Machine-learning estimates, not calculations

With ML-estimated r²SCAN+rVV10, we obtain for a NbN(10-12) (P-6m2)/TbTe(100) (Fm-3m) junction a W_sep of 2.46 J m-2.

With ML-estimated r²SCAN+rVV10, we obtain for Cmcm NaAlF4(010) on Fm-3m Mg2Ge(110) a W_sep of 0.28 J m-2.

With ML-estimated r²SCAN+rVV10, we obtain for a TiAlN₂(110) (P4/mmm) [rock salt (100)]/Au(110) (Fm-3m) junction a W_sep of 1.7 J m-2.

With ML-estimated r²SCAN+rVV10, we obtain for an YGa₂(0001) (P6/mmm)/CuAu(110) (P4/mmm) junction a W_sep of 3.1 J m-2.

With ML-estimated r²SCAN+rVV10, we obtain for R-3m CuInO2(01-12) on Pnma TcP3(100) a W_sep of 1.43 J m-2.

Calculations on Ce(111) in contact with W-terminated WC(0001) (tungsten carbide structure) with ML-estimated r²SCAN+rVV10 (remark: this method has passed no lab check, and failed one on pairs that react) yield a W_sep of 3.58 J m-2.

Calculations on a TbHg(100) (Pm-3m)/MgCu₂(100) (Fd-3m) junction with ML-estimated r²SCAN+rVV10 yield a W_sep of 2.6 J m-2.

With ML-estimated r²SCAN+rVV10, we obtain for a Hf₂Si(211) (I4/mcm)/KErS₂(0001) (R-3m) junction (remark: this method failed a lab check: work of separation) a W_sep of 0.35 J m-2.

Calculations on a Ni₂B(101) (I4/mcm)/Fe₃Al(100) (Fm-3m) junction with ML-estimated r²SCAN+rVV10 yield a W_sep of 4.44 J m-2.

With ML-estimated r²SCAN+rVV10, we obtain for a LiBr(100) (Fm-3m)/PtAs₂(100) (Pa-3) junction a W_sep of 0.26 J m-2.

Calculations on an AuSn₄(010) (Ccce)/AlTaO₄(010) (Pbcn) junction with ML-estimated r²SCAN+rVV10 (remark: this method failed a lab check: work of separation) yield a W_sep of 0.56 J m-2.

Calculations on a LaPd₃(100) (Pm-3m)/FePt(001) (P4/mmm) junction with ML-estimated r²SCAN+rVV10 yield a W_sep of 4.07 J m-2.

Calculations on CoAl(110) in contact with B₂O₃(01−11) (trigonal boria structure) with ML-estimated r²SCAN+rVV10 (remark: this method failed a lab check: a work of adhesion's change between two substrates) yield a W_sep of 0.42 J m-2.

With ML-estimated r²SCAN+rVV10, we obtain for RuAl(110) in contact with GeO₂(100) (rutile structure) (remark: this method failed a lab check: a work of adhesion's change between two substrates) a W_sep of 1.86 J m-2.

Calculations on an YPt₂(111) (Fd-3m)/SiO₂(10-10) (P3₂21) junction with ML-estimated r²SCAN+rVV10 (remark: this method failed a lab check: work of separation) yield a W_sep of 3.92 J m-2.

With ML-estimated r²SCAN+rVV10, we obtain for Sb(0001) in contact with GeO₂(101) (rutile structure) (remark: this method failed a lab check: a work of adhesion's change between two substrates) a W_sep of 0.38 J m-2.

Calculations on a V₃Si(110) (Pm-3n)/ZnS(110) (F-43m) junction with ML-estimated r²SCAN+rVV10 (remark: this method failed a lab check: work of separation) yield a W_sep of 2.52 J m-2.

With ML-estimated r²SCAN+rVV10, we obtain for a TbZn(111) (Pm-3m)/FeSi(110) (P2₁3) junction (remark: this method failed a lab check: work of separation) a W_sep of 3.41 J m-2.

With ML-estimated r²SCAN+rVV10, we obtain for Pm-3m YMg(111) on P-6m2 LiPd(10-11) a W_sep of 2.23 J m-2.

With ML-estimated r²SCAN+rVV10, we obtain for a ZrSi₂(001) (Cmcm)/NbGa₃(112) (I4/mmm) junction a W_sep of 2.47 J m-2.

Calculations on a TbNiSb(110) (F-43m)/CaF₂(110) (Fm-3m) junction with ML-estimated r²SCAN+rVV10 yield a W_sep of 0.84 J m-2.

Calculations on a Nb₅Si₃(100) (I4/mcm)/Zr(10-11) (P6₃/mmc) junction with ML-estimated r²SCAN+rVV10 yield a W_sep of 3.84 J m-2.

Calculations on an AlInAs₂(100) (P-4m2) [zincblende (110)]/LiZnN(110) (F-43m) junction with ML-estimated r²SCAN+rVV10 yield a W_sep of 1.14 J m-2.

Calculations on a Co₂Si(100) (Pnma)/TiSb₂(101) (I4/mcm) junction with ML-estimated r²SCAN+rVV10 yield a W_sep of 3.56 J m-2.